Rough figures, taken from calculations and perturbed at random.

Approximate DFT-r2SCAN top of the highest hop in which the guest moves for vacancy-mediated Si diffusion on the Al sublattice in Al: about 0.75 eV.
Using approximate r2SCAN+rVV10 with HSE06 band edges, we find that the hole barrier from the lower sheet into the upper for monolayer ZrNI stacked on monolayer In2Se3-up (remark: unreliable, as it has next to no gap; this method failed a lab check: barrier for holes) is -0.52 eV.
In the approximate DFT-r2SCAN description of a Σ27(115) grain boundary in Rh with P in hole 1, the segregation energy per defect is -1.69 eV.
If you need the migration barrier (in all three dimensions) for vacancy-mediated As diffusion on the N sublattice in BN (F-43m, No. 216, zinc-blende, charge state +1), approximate DFT-r2SCAN gives 7.5 eV.
With approximate r2SCAN+rVV10 with HSE06 band edges, the electron barrier for a film of tetragonal CuAl2(211) on orthorhombic CdP2(100) (remark: this method failed a lab check: a barrier's change between two metals on one substrate) is about 1.0 eV.
Next is Fe on Ga's site next to Ge on Ga's site in β-Ga2O3 (C2/m), where approximate PBE0 puts the transition level above valence band (+2/+1) at 0.48 eV.
Modelling Al incorporated on the Zr sublattice next to W incorporated on the Hf sublattice in HfO4Zr (Pc, No. 7, ordered alloy) (remark: some electrons of Al_Zr–W_Hf(-4) may be the host's own; some electrons of W_Hf(-3) may be the host's own) with approximate DFT-r2SCAN, one finds that the binding energy (positive if they attract) (Al_Zr(-1) + W_Hf(-3) → Al_Zr–W_Hf(-4)) is -0.47 eV.
For Ba incorporated on the Hf sublattice next to C incorporated on the O sublattice in monoclinic HfO2 (P21/c, No. 14), approximate DFT-r2SCAN gives the lowest energy found relative to the nearest pair (charge -4, 4.49 Å apart) as about -0.46 eV.
In the approximate DFT-r2SCAN description of a Σ13(510) grain boundary in W with P in hole 3, the segregation energy per defect is about -2.2 eV.
Approximate DFT-r2SCAN predicts the partition energy (inside Si0.75Ge0.25 less inside Si) for interstitial Na at the Si0.75Ge0.25/Si(001) interface (1.69×10¹⁴/cm²) (remark: the alloy is an ordered stand-in) to be about -0.15 eV.
For the crystalline HfN/amorphous HfSiO4 interface, interfacial oxygen 7 nm⁻² (remark: a learned potential made the glass), the approximate DFT-r2SCAN unrelaxed work of separation is 3.7 J/m².
System: Ti in W at 800 K; functional: approximate DFT-r2SCAN; free energy of segregation to grain boundaries: 0.04 eV.
The entry for LaOBr on BiITe records the approximate r2SCAN+rVV10 with HSE06 band edges electron barrier from the lower sheet into the upper as about 2.55 eV.
For diffusion of interstitial O in As2GaIn (P-4m2, No. 115, ordered zinc-blende, charge state 0), the approximate DFT-r2SCAN migration barrier (within the (0 0 1) plane) is 1.50 eV.
The approximate DFT-r2SCAN data give the upper bound on the migration barrier (in all three dimensions) for Zn migration by the interstitial mechanism in HfZrO4 (Pc, ordered ferroelectric, charge +2) as about 2.7 eV.
Based on approximate DFT-HSE06, the binding energy (positive if they attract) (Fermi level at the valence band's top) for a tellurium divacancy in CdTe is estimated at about -0.85 eV.
Estimated hole barrier from the lower sheet into the upper for monolayer BiOBr stacked on monolayer Bi2Te3 (remark: this method failed a lab check: barrier for holes) (approximate r2SCAN+rVV10 with HSE06 band edges): about 2.48 eV.
This section concerns Na incorporated on the Mg sublattice next to an O-site vacancy in MgO, whose binding energy (positive if they attract) (Na_Mg(-1) + v_O(+2) → Na_Mg–v_O(+1)) in approximate DFT-HSE06 is about 1.6 eV.
